Approximate values: calculated results with some random noise added.

According to approximate r2SCAN+rVV10 with HSE06 band edges, the electron barrier from the lower sheet into the upper for a bilayer with MoSe₂ on top of BiClTe equals 0.84 eV.
For the electron barrier from the lower sheet into the upper for a bilayer with Mo₀.₅W₀.₅Te₂ on top of MoS₂, the approximate r2SCAN+rVV10 with HSE06 band edges value is about 0.90 eV.
For reference, the approximate r2SCAN+rVV10 with HSE06 band edges electron barrier from the lower sheet into the upper for a bilayer with GaS on top of PbBi₂Te₄ is about 1.80 eV.
Approximate r2SCAN+rVV10 with HSE06 band edges predicts the electron barrier from the lower sheet into the upper for a bilayer with GeH on top of HfSe₂ (remark: unreliable, as it has next to no gap) to be 1.63 eV.
Density functional theory with approximate r2SCAN+rVV10 with HSE06 band edges puts the electron barrier from the lower sheet into the upper for HfSeS on WTeSe at -0.42 eV.
If you need the electron barrier from the lower sheet into the upper for a bilayer with HfSeS on top of ZrSSe, approximate r2SCAN+rVV10 with HSE06 band edges gives -0.1 eV.
The approximate r2SCAN+rVV10 with HSE06 band edges result for the electron barrier from the lower sheet into the upper of GaS on SiH is about -0.7 eV.
Approximate r2SCAN+rVV10 with HSE06 band edges | a bilayer with InSe on top of GeBi₂Te₄ | electron barrier from the lower sheet into the upper | about 0.70 eV
For the electron barrier from the lower sheet into the upper for a bilayer with SiH on top of SnSe₂ (remark: unreliable, as it has next to no gap), the approximate r2SCAN+rVV10 with HSE06 band edges value is 2.5 eV.
